Approximate values from a learned model (not calculations)

CaSn₂As₂ [R-3m] by ML-r²SCAN+rVV10 -> ε2 at 2 eV excluding the intraband (Drude) term 14.7
Li₁₀Ni₅Os₁₅S₁₆O₂₄ [R-3m] by ML-r²SCAN+U -> spacing between the uppermost valence band and the next one of like spin 0.011 eV
Y₂Ir₅Ni₃ [Ibam] by ML-r2SCAN -> DOS at the Fermi level 0.73 per eV per atom
LiMgCrInSe₆ [Cm] by ML-r2SCAN -> E-modulus 33.8 GPa